About these data: all values are estimated by a machine-learned model of the named method and are neither calculated nor measured. Some random noise has been added.

If you need the pair binding energy (energy of the isolated neutral defects minus that of the neutral pair) for the 1NN complex of an interstitial Zr atom with one P atom in place of a host Se atom in ZnSe, ML-predicted HSE06 gives 2.98 eV.
What does ML-predicted HSE06 give for the association energy (energy released on pairing, with all species neutral) of the F adatom and an extra Mn atom on the monolayer side by side in monolayer MoSe2? 2.6 eV.
The value we adopt for the ML-predicted HSE06 defect-pair binding energy (all species neutral, positive for attraction) of a vacancy on the C sublattice and interstitial Ta side by side in SiC (P63mc) is 4.55 eV.
System: interstitial Ru with As occupying one Zr site as its nearest neighbour in ZrSiO4 (I41/amd) (remark: all defects neutral); functional: ML-predicted HSE06; pairwise binding energy: 3.2 eV.
ML-predicted HSE06 puts the defect binding energy (pair and separate parts all uncharged, positive means bound) for one H atom in place of a host As atom directly beside the Pd_i defect in AlAs at 2.99 eV.
